compound, theory, remark, Young's modulus [GPa]
amorphous Na₂O/B₂O₃-doped SiO₂ (6 mol% Na₂O and 3.8 mol% B₂O₃), ML-r2SCAN+rVV10, a learned potential made the glass, 59
amorphous Si₀.₇₇Ga₀.₂₃O₀.₉₈N₀.₆, ML-r2SCAN+rVV10, a learned potential made the glass, 128
amorphous Si68Al22C10 oxide, ML-r2SCAN+rVV10, a learned potential made the glass, 69
"amorphous ZrO₂-Y₂O₃-K₂O-Nb₂O₅ (15.2 mol% Y₂O₃, 8.6 mol% K₂O and 8.6 mol% Nb₂O₅, balance ZrO₂)", ML-r2SCAN+rVV10, a learned potential made the glass, 105
"amorphous SiO₂-MgO-Y₂O₃ (35.4 mol% MgO and 4.2 mol% Y₂O₃, balance SiO₂)", ML-r2SCAN+rVV10, a learned potential made the glass, 89
"amorphous Ta₂O₅-ZrO₂ (37.9 mol% Ta₂O₅, balance ZrO₂)", ML-r2SCAN+rVV10, a learned potential made the glass, 111
amorphous Sc₂O₃-doped MgO (2 mol% Sc₂O₃), ML-r2SCAN+rVV10, a learned potential made the glass, 122
amorphous Ge25In13S62, ML-r2SCAN+rVV10, a learned potential made the glass, 27
amorphous In82Ga11Hf7 oxide, ML-r2SCAN+rVV10, a learned potential made the glass, 112
amorphous Si₀.₇Ta₀.₂₆Y₀.₀₄O₀.₇₆N₀.₉, ML-r2SCAN+rVV10, a learned potential made the glass, 146
amorphous Se₄₄Ga₄₁Te₁₅, ML-r2SCAN+rVV10, a learned potential made the glass, 36
"amorphous PbO-La₂O₃-Al₂O₃ (26.3 mol% La₂O₃ and 5.3 mol% Al₂O₃, balance PbO)", ML-r2SCAN+rVV10, a learned potential made the glass, 44
amorphous S₅₀Sb₄₃As₇, ML-r2SCAN+rVV10, a learned potential made the glass, 21
amorphous Ta₂O₅-doped SiO₂ (24.2 mol% Ta₂O₅), ML-r2SCAN+rVV10, a learned potential made the glass, 70
amorphous Se₅₇Te₄₁In₂, ML-r2SCAN+rVV10, a learned potential made the glass, 16
"amorphous La₂O₃-TiO₂-Al₂O₃ (24.6 mol% TiO₂ and 11.4 mol% Al₂O₃, balance La₂O₃)", ML-r2SCAN+rVV10, a learned potential made the glass, 86
amorphous Se₅₉Sb₃₁Ge₁₀, ML-r2SCAN+rVV10, a learned potential made the glass, 18
"amorphous ZnO-TiO₂-Nb₂O₅ (45.5 mol% TiO₂ and 5.8 mol% Nb₂O₅, balance ZnO)", ML-r2SCAN+rVV10, a learned potential made the glass, 103
amorphous Te₄₉Ga₂₅Se₂₄Ge₂, ML-r2SCAN+rVV10, a learned potential made the glass, 24
amorphous Ta64Si24S12 oxide, ML-r2SCAN+rVV10, a learned potential made the glass, 76
amorphous Hf₀.₇₈Si₀.₁₈Al₀.₀₄O₁.₅₉N₀.₂₆, ML-r2SCAN+rVV10, a learned potential made the glass, 142
amorphous Se₄₇Ge₂₉As₂₄, ML-r2SCAN+rVV10, a learned potential made the glass, 23
amorphous W₅₅Ir₃₄Pt₁₁, ML-r2SCAN, a learned potential made the glass; the modulus is about 15% above a fully relaxed glass's, 215
amorphous Al70Co30 oxynitride with 51% N, ML-r2SCAN+rVV10, a learned potential made the glass, 172
amorphous Ni₈₉Si₁₁ (density 3.146 g/cm³), ML-r2SCAN+rVV10, a learned potential made the glass, 259
amorphous C63Si37 at 2.861 g/cm³, ML-r2SCAN+rVV10, a learned potential made the glass, 303
"amorphous ZnO-Y₂O₃-WO₃-Al₂O₃ (27.7 mol% WO₃, 14.5 mol% Y₂O₃ and 6 mol% Al₂O₃, balance ZnO)", ML-r2SCAN+rVV10, a learned potential made the glass, 81
amorphous GeO₂/Ga₂O₃-doped In₂O₃ (13.1 mol% GeO₂ and 10.3 mol% Ga₂O₃), ML-r2SCAN+rVV10, a learned potential made the glass, 107
amorphous In₄₂Ge₃₇Se₂₁, ML-r2SCAN+rVV10, a learned potential made the glass, 50
amorphous B₉₂O₈ (density 2.122 g/cm³), ML-r2SCAN+rVV10, a learned potential made the glass, 246
amorphous In₀.₈₃Sn₀.₁Ga₀.₀₇O₁.₅₅, ML-r2SCAN+rVV10, a learned potential made the glass, 111
amorphous Si₃₅Te₃₁Se₂₁S₁₃, ML-r2SCAN+rVV10, a learned potential made the glass, 17